Machine-learning estimates, not calculations

Task: estimate the ML-HSE06 result for the P_Hf-Be_i complex in monoclinic HfO2 (remark: shallow levels aren't counted).
Answer: thermodynamic -1/-3 level above the valence band 5.11 eV

Q: What does surrogate HSE06 give for the nearest-neighbour configuration of the Zn-on-Si substitution and Ag occupying one Si site in Si-I?
A: The binding energy (positive if they attract) (Fermi level at the conduction band's bottom) is 0.8 eV.